Learned estimates of DFT results for real and hypothetical materials (not calculations).

When Hg3Zn4Te7 (No. 107) (temperature: 300) is calculated with ML-r2SCAN meta-GGA, the average lattice thermal conductivity κ_L at 300 K without isotope scattering (Boltzmann transport equation, r2SCAN) is 0.81 W/(m·K).
We ran ML-r2SCAN meta-GGA on Mg2GaSi3 (No. 44) and found that its elastic shear modulus is 25.0 GPa.
We ran ML-r2SCAN meta-GGA on La2Pd3AgGe4 (No. 65) and found that its elastic shear modulus is 41.7 GPa.
We ran ML-r2SCAN meta-GGA on UTiSb2O10 (No. 70) and found that its clamped-ion permittivity ε_∞ computed with the r2SCAN functional is 4.45.